ML estimates for real and hypothetical materials.

At the ML-DFT-r2SCAN level, Nb2CoRh in Imm2 shows a log moment slope with log volume of 3.41.
According to ML-DFT-r2SCAN, K3P2H9BrN3O9 in P-1 has a minimum lattice thermal conductivity of 0.94 W/(m K).